| crystal | symmetry | system | theory | remark | result |
|---|---|---|---|---|---|
| LiMn2CuAs2 | P-4m2 | - | ML-r2SCAN | - | bulk modulus B 72 GPa |
| Nb6SnSe8 | P-3 | - | ML-PBEsol | - | formation enthalpy -0.84 eV atom⁻¹ |
| amorphous Nb69Hf25Zr6 oxide | - | - | ML-r2SCAN+rVV10 | a learned potential made the glass | Young's modulus 85 GPa |
| AlP/GaP0.4375As0.5625 heterojunction, strained to Al0.125Ga0.875P (001) | - | - | ML-HSE06+SOC | this method failed a lab check | E_c(GaAs0.5625P0.4375) - E_c(AlP) 0.61 eV |
| Sr3Ag2Al4 | Cmc21 | - | ML-r2SCAN | - | ω_p 2.84 eV |
| 4H-SiC(0001) contacted by W | - | - | ML-r2SCAN | - | interface energy E_int 2.52 J m-2 |
| body-centered cubic Ta | - | dilute Ru impurity | ML-r2SCAN | - | enthalpy of solution from the pure element -1.34 eV |
| Si0.66Ta0.18Ca0.16OxNy glass (N/(N+O) = 0.47) | - | - | ML-r2SCAN | a learned potential made the glass | static relative permittivity 10.2 |
| SnS2(0001) with a Lu2O3(100) overlayer | - | - | ML-r2SCAN+rVV10 with HSE06 band edges | - | E_v(Lu2O3) - E_v(SnS2) -0.03 eV |
| amorphous P40Sb30S30 | - | - | ML-r2SCAN with HSE06's shift | a learned potential made the glass; this method failed a lab check | estimated Tauc gap 0.80 eV |
| SrTiO3(110) with an InP(110) overlayer | - | - | ML-r2SCAN+rVV10 with HSE06 band edges | - | E_v(InP) - E_v(SrTiO3) 2.57 eV |
| film of MgTe2(100) on TiC(100) | - | - | ML-r2SCAN+rVV10 | this method failed a lab check | work of separation 0.62 J m-2 |
| Ir2Ca2Si | C2/c | - | ML-HSE06 | - | estimated energy band gap 0.00 eV |
| Cr5Ca6N9 | R-3m | (0001) slab | ML-r2SCAN | - | surface energy γ 1.15 J m-2 |
| LaNi5H7 | Cmmm | - | ML-r2SCAN | - | formation enthalpy -0.23 eV atom⁻¹ |
| PtZn2Ni20B6 | Fm-3m | (100) slab | ML-RPBE | - | carbon adsorption energy calculated with the RPBE functional 1.83 eV |